Rough figures, taken from calculations and perturbed at random

beta-Si3N4, carbon at the nitrogen position by approximate HSE06 => (+/0) donor level below the conduction band 4.73 eV
monoclinic ZrO2, carbon-lanthanum pair (C_O–La_Zr) by approximate HSE06 => (-/3-) transition level below the conduction band 1.59 eV
AlAs (aluminum arsenide), hydrogen-hydrogen pair (H_i–H_i) by approximate HSE06 (remark: at or just beyond a band edge in HSE06) => (0/2-) transition level below the conduction band -0.24 eV
theta-Al2O3, fluorine-gallium pair (F_O–Ga_Al) by approximate HSE06 => (+/-) transition level below the conduction band 1.13 eV